Task: estimate the ML-r2SCAN+rVV10 result for a-Zn–Sr–Se (11 at.% Zn, 7 at.% Sr and 82 at.% Se) (remark: a learned potential made the glass).
Answer: bond length averaged over all bonds 2.469 Å

Task: estimate the ML-r2SCAN+rVV10 result for amorphous Hf86Zr14 oxide (remark: a learned potential made the glass).
Answer: bond length averaged over all bonds 2.110 Å